Estimated by a model fitted to DFT

compound & theory & ideal work of separation [J/m²] \\
\hline
Ta(110) [Im-3m] grown on BaAg2(121) [Imma] & ML-predicted r²SCAN+rVV10 & 2 \\
R-3m SrCN2(11-20) on Pmc21 ScAlN2(110) [wurtzite (10-10)] & ML-predicted r²SCAN+rVV10 & 1.3 \\